Formula & Space group & Case & Functional & Remark & Result \\
\hline
Mg$_2$SbBO$_6$ (013) surface & Pnma & - & ML-r2SCAN meta-GGA & - & valence band maximum below the vacuum level 6.5 eV \\
Ra$_3$Ca$_9$Y$_2$Sc$_6$O$_{24}$ & Pbam & - & ML-r2SCAN meta-GGA & - & effective hole mass 3 mₑ \\
In$_{0.0625}$Ga$_{0.9375}$As$_{0.8125}$P$_{0.1875}$/InAs heterostructure, (001) orientation, at the in-plane lattice constant of InAs & - & - & ML-HSE06+SOC & this method failed a lab check & conduction band offset (InAs relative to In$_{0.0625}$Ga$_{0.9375}$As$_{0.8125}$P$_{0.1875}$) -0.2 eV \\
TiRh$_3$Zr$_2$ & P4/mmm & - & ML-r2SCAN meta-GGA & - & free-carrier plasma frequency 4.6 eV \\
AlGaN$_2$(0001) with a La$_2$Ni$_3$ overlayer & - & - & ML-r2SCAN meta-GGA & - & interfacial energy σ 0.3 J m-2 \\
a-SiO$_2$/a-HfO$_2$ heterostructure with a ternary oxide interlayer of 50 cation% Ba and 50 cation% La & - & - & ML-r2SCAN meta-GGA & a learned potential made the glass; this method failed a lab check; the HfO2 is largely crystalline & threshold voltage shift -1.06 V \\
RhInF$_6$ (10$\bar{1}$4) surface & R$\bar{3}$ & from the bulk band edges & ML-r2SCAN meta-GGA & - & valence band maximum below the vacuum level 8.1 eV \\
zinc-blende GeSn (110) surface & - & - & an ML model of the study of adsorption in HSE06 (starting from r2SCAN's structures) & - & ΔE_O* (HSE06) 0.4 eV \\
Pr2InS & Cmcm & - & ML-r2SCAN+rVV10 & - & E$_f$ -1.5 eV per atom \\
Zn$_2$TiO$_4$ (zinc orthotitanate) & P$\bar{4}$2$_1$m & at 300 K & ML-r2SCAN meta-GGA & - & phonon thermal conductivity of the isotopically pure crystal 6 W/m·K \\
C2H8N6NiS2 & P21/c & - & ML-HSE06 hybrid DFT & - & predicted band gap 3.7 eV \\
KLiBeGeS$_4$ & Pc & - & ML-r2SCAN meta-GGA & - & electron effective mass 1.2 mₑ \\